README: all listed values are machine-learned estimates of what the stated method would give and should not be cited as calculations or measurements. Some random noise has been added.

If estimated HSE06 is used for the V_Cd–Y_Cd complex in CdTe (cadmium telluride), the resulting binding energy of the complex (energy released on pairing) for neutral pair from neutral constituents is 1.7 eV.
With the estimated HSE06 functional, the pair dissociation energy (energy needed to split the neutral pair into isolated neutral defects) for the nearest-neighbour pair of an extra fluorine atom on the monolayer and a single palladium adatom in 1L MoSe2 works out to 2.35 eV.
In this work, the binding energy (positive if they attract) (between neutral defects) for N on Se's site next to Nb on W's site in 2H-WSe2 (P63/mmc) at the estimated HSE06 level is 0.60 eV.
System: the complex formed by tantalum at the germanium position and the tungsten interstitial (Ta_Ge–W_i) in rutile germanium(IV) oxide; functional: estimated HSE06; association energy (positive means attraction) for neutral pair from neutral constituents: 0.0 eV.
For a system consisting of the (F_O–Hᵢ) defect complex in ferroelectric orthorhombic HfO₂, the estimated HSE06 binding energy (positive if they attract) (between neutral defects) is 0.76 eV.
Q: What is the estimated HSE06 pair binding energy (neutral defects, isolated defects minus complex) for As on O's site next to Li on Si's site in α-quartz SiO2 (P3221)? A: 8.0 eV.
Applied to Pt on B's site next to interstitial Cr in BN (F-43m), estimated HSE06 gives the complex binding energy for neutral pair from neutral constituents (positive means attraction) as 1.8 eV.
With exchange and correlation described by estimated HSE06, the binding energy Eb for neutral defects (positive means attraction) for the chromium-scandium pair (Cr(In)–Scᵢ) in indium phosphide (InP) is about 0.79 eV.
